About these data: all values are estimated by a machine-learned model of the named method and are neither calculated nor measured. Some random noise has been added.

With exchange and correlation described by ML-predicted r²SCAN, the segregation energy (energy change on moving the dopant from inside the semiconductor to its most stable interface site) for one C atom in an interstitial position in the interfacial region of YRh2/Si(100) (remark: an idealized interface) is about -2.8 eV.
For an extra Sc atom between lattice sites sitting between the Er (hcp) film and the Si(100) surface (remark: an idealized interface), we find the ML-predicted r²SCAN bulk-to-interface segregation energy to be about -1.47 eV.
Evaluating the dopant segregation energy for Pd at an interstitial site at the junction of ZrGe2 (C49) and Ge(110) (remark: an idealized interface) with ML-predicted r²SCAN gives -1.91 eV.
For an overlayer of Ga(010) on CoSi(001) (FeSi structure) with Cl impurities at 1.1e15 cm⁻² at the buried interface (remark: this method has passed no lab check, and failed one on pairs that react), the relaxed work of separation at the ML-predicted r2SCAN+rVV10 level of theory is 0.94 J/m2.
For a vacancy of Si next to Hf on Si's site in diamond cubic Si (Fd-3m), the ML-predicted HSE binding energy (positive if they attract) (between neutral defects) is 2.89 eV.
For a system consisting of the defect in diamond cubic elemental silicon made by adding the Mo interstitial to a vacant site bordered by three B in substitutional positions (remark: all defects neutral), the ML-predicted HSE interstitial-to-cluster binding energy is about 3.78 eV.
With the ML-predicted r²SCAN functional, the interfacial dopant segregation energy for the Yb3Ge5/Si(111) heterointerface hosting a single Pt interstitial (remark: an idealized interface) works out to about -1.5 eV.
For one Ru atom in an interstitial position at the junction of VGe2 and SiGe(110) (remark: an idealized interface), the bulk-to-interface segregation energy at the ML-predicted r²SCAN level of theory is about -2.2 eV.
Next is a vacancy of O next to interstitial Ni in β-Ga2O3 (C2/m), where ML-predicted HSE puts the binding energy (neutral pair from neutral constituents, energy cost of separating the pair) at about 1.9 eV.
With exchange and correlation described by ML-predicted HSE, the binding energy for single-layer MoS2 with one Pt atom in place of a host Mo atom sitting right next to one B atom adsorbed on the sheet (remark: all defects neutral) is 3.55 eV.
For a single Mg atom replacing Si at the junction of PtZn (relaxed from COD 1522602) and Si(100) (remark: an idealized interface), ML-predicted r²SCAN gives the best-site segregation energy as -3.5 eV.
According to ML-predicted r²SCAN, the interfacial work of separation (both surfaces relaxed, impurity retained by the one that binds it more strongly) for the interface between Rh(001) and Si3N4(0001) (β-silicon nitride structure) containing H at 12.0 atoms per nm² (remark: not checked against measurements) equals about 1.3 J/m2.
The entry for an interstitial vanadium atom at the Re/Si(111) interface (remark: an idealized interface) records the ML-predicted r²SCAN dopant segregation energy (best interface site relative to the semiconductor interior, negative if the interface is preferred) as -2.30 eV.
